Estimates from a network trained on simulations for real and hypothetical materials:

Crystal, Space group, Theory, Bulk resistivity × electron mean free path [×10⁻¹⁶ Ω m²]
Ca8Ga2Pd, C2/m, ML-r2SCAN meta-GGA, 36.7
CrMn9TiWZn2, F-43m, ML-r2SCAN meta-GGA, 25.9